crystal & symmetry & case & functional & remark & result \\
\hline
Fe$_5$ZrGe & Pnma & - & ML-r2SCAN & - & elastic stiffness C44 65.3 GPa \\
V$_2$Ba$_3$Se$_8$ & R-3m & at T = 300 K & ML-r2SCAN+rVV10 & - & lattice thermal conductivity at a grain size of 100 nm 0.48 W m⁻¹ K⁻¹ \\
Al$_4$CuRhY & P4/mmm & - & ML-r2SCAN & - & mean ε2 over 800–2500 nm (interband only, no Drude term) 25.3 \\
AuC$_{10}$N$_2$H$_8$Br$_2$ & Cmmm & - & ML-HSE06 & - & predicted band gap with SOC 1.73 eV \\
amorphous W$_{0.38}$Ge$_{0.35}$Zn$_{0.27}$O$_{2.11}$ & - & - & ML-r2SCAN+rVV10 & a learned potential made the glass & bond length averaged over all bonds 1.846 Å \\
Ca2MgBiSb & Cmc21 & Bi vacancy, in the growth that favours it most & ML-r2SCAN+rVV10 with HSE06 band edges & further charges may be stable & E$_{form}$ at the VBM (q = 0) 1.63 eV \\
Ga$_4$Pd$_4$Mg$_3$ & Immm & - & ML-r2SCAN & - & volume 16.7 Å³/atom \\
Rh$_2$Cu$_5$Ga$_{12}$Al$_3$Mn$_4$ & Amm2 & - & ML-r2SCAN & - & interband ε$_2$ at 1 eV 40.8 \\
Nb$_7$Sm$_4$Si$_6$ & C2/m & - & ML-r2SCAN & - & product of resistivity and mean free path 31.8 ×10⁻¹⁶ Ω m² \\
BiAgKCl$_5$ & C2/c & - & ML-r2SCAN shifted to the HSE06 gap+SOC & - & long-wavelength Δn 0.051 \\
Pnma LaYO3(110) on Pn-3m Ag2O(110) & - & - & ML-r2SCAN+rVV10 with HSE06 band edges & - & conduction band offset of LaYO$_3$ with respect to Ag$_2$O 4.39 eV \\
Zr$_7$Cd$_2$O$_{16}$ & R-3 & - & ML-r2SCAN & - & spacing of the two lowest CBs 0.25 eV \\